# Surrogate-model predictions for real and hypothetical materials

Ba2MoO4 (I41/acd) by ML-r²SCAN -> hydrostatic bulk modulus 120 GPa
monoclinic Tl3AcSc2Te6 (C2/m) by ML-r²SCAN -> hole Frohlich coupling 0.77
cubic La4IrIn (F-43m) by ML-r²SCAN -> isochoric specific heat at 298 K 0.172 J/(g K)
orthorhombic LaMg2GaO5 (Cmcm) by ML-r²SCAN -> magnetic moment 0.000 μB per atom